Estimated by a model fitted to DFT

surrogate HSE06 hybrid DFT predicts that the (Cr_{i} + V_{Ga}) complex in zinc-blende GaAs (space group F-43m) has a binding energy (positive if they attract) (Fermi level at mid-gap) of 2.2 eV.

surrogate HSE06 hybrid DFT predicts that the (Na_{i} + W_{Hf}) complex in polar orthorhombic HfO2 (space group Pca21) has a binding energy (positive if they attract) (W_Hf(-3) + Na_i(+1) → W_Hf–Na_i(-2)) of 1.15 eV.